Surrogate-model predictions

zinc-blende BAs, 0 state of Mo in interstitial configuration
functional: ML-r2SCAN
hopping barrier for long-range diffusion: 2.52 eV

Y2O3, mobile interstitial N [+3], bixbyite
functional: surrogate HSE06
migration barrier: 1.04 eV

3C-SiC, Re on C moving with a neighbouring V_C with charge -1
functional: estimated r2SCAN
migration barrier: 4.43 eV

YF3, Pd interstitial in charge state 0, orthorhombic
functional: estimated r2SCAN
activation energy for migration: 0.77 eV

NiSi2 (Fm-3m), Hf migration by the vacancy mechanism, fluorite-type, on Si's site, paired with a vacancy of Si
functional: ML-predicted r2SCAN
hopping barrier for long-range diffusion: 1.85 eV

Cu (Fm-3m), Lu on the Cu site paired with a Cu vacancy, fcc
functional: ML-estimated r2SCAN
migration barrier: 0.97 eV

LiTaO3 (R3c), N migration by the vacancy mechanism, rhombohedral, on O's site, paired with a vacancy of O, charge -1
functional: ML-predicted r2SCAN
kinetic barrier to long-range diffusion: 3.36 eV

zinc-blende GaP, vacancy-assisted Be on Ga sites (with V_Ga) with charge -4
functional: ML-r2SCAN
rate-limiting migration barrier: 1.99 eV